Estimated by a model fitted to DFT

compound; symmetry; case; functional; remark; result
2H-AlN; -; defect pair of As replacing N and Sc replacing Al (As_N–Sc_Al); ML-estimated HSE; shallow levels aren't counted; E(+2/+1) - E_VBM 0.85 eV
monoclinic HfO₂; P2₁/c, No. 14; defect pair of Mg replacing Hf and interstitial O (Mg_Hf–Oᵢ); ML-predicted HSE; shallow levels aren't counted; E(+1/0) - E_VBM 0.83 eV
β-Ga2O3; C2/m; Fe on Ga's site next to W on Ga's site; surrogate HSE; shallow levels aren't counted; E(0/-1) - E_VBM 3.98 eV
θ-Al2O3; C2/m; Mg on Al's site next to Nb on Al's site; ML-HSE; shallow levels aren't counted; E(+1/0) - E_VBM 3.7 eV
cubic Y₂O₃; Ia-3, No. 206; defect pair of Cl replacing O and a vacant O site (Cl_O–Va_O); ML-HSE; shallow levels aren't counted; E(0/-1) - E_VBM 5.27 eV
tetragonal SrTiO3; -; complex of substitutional Cu on the Sr site and substitutional K on the Ti site; ML-predicted HSE; shallow levels aren't counted; E(-1/-2) - E_VBM 1.21 eV
bixbyite In₂O₃; Ia-3, No. 206; defect pair of Be replacing In and a vacant O site (Be_In–Va_O); ML-estimated HSE; shallow levels aren't counted; E(+2/+1) - E_VBM 0.52 eV
wurtzite ZnO; -; defect pair of Cl replacing O and Ge replacing Zn (Cl_O–Ge_Zn); surrogate HSE; shallow levels aren't counted; E(+3/+1) - E_VBM 1.71 eV